Predictions of a model fitted to DFT for known or invented materials (not simulated directly).

1. SrIrB (space group Cmce): ML-r²SCAN interconnect figure of merit ρλ 36.5 ×10⁻¹⁶ Ω m²
2. Na2TaNbO4(10-11) surface (space group P-6m2): ML-r2SCAN+U estimated surface band gap 0.03 eV
3. ZrGe2MoP5 (space group P21/c): ML-r²SCAN R at λ = 550 nm 45.6 %
4. TaC (100)/Li3Sb (110) junction: ML-r2SCAN+rVV10 minimum atom–atom distance between film and substrate 2.12 Å
5. Rb3AcNb2O8 (space group P-3m1): ML-r2SCAN+U shifted to the HSE06 gap birefringence Δn at long wavelengths 0.050
6. K3LaO3 (space group P21/c), O vacancy: ML-DD-RSH-CAM (remark: further charges may be stable) acceptor level (0/-) below E_c 0.25 eV
7. InCrF3 (space group P-1): ML-r2SCAN+U highest long-wavelength LO phonon frequency ω_LO 534 cm-1
8. YNiGa2Al4 (space group P4/mmm): ML-r²SCAN interband ε_2 averaged over 800–2500 nm 32.0
9. Sc18Bi9Te2S3O4 (space group R3m): ML-r2SCAN+rVV10 Poisson's ratio 0.277
10. amorphous Si71Ti20Zr9 oxide: ML-r2SCAN with HSE06's shift (remark: a learned potential made the glass; this method failed a lab check) refractive index at 633 nm 1.646
11. Ba6Sr9In5Co5O30 (space group C2/c), at 300 K: ML-r2SCAN+U Wigner coherence term as a percentage of total κ_L 34.8
12. ZrAlGe (space group Cmcm): ML-r²SCAN DFT+SOC formation energy -0.58 eV per atom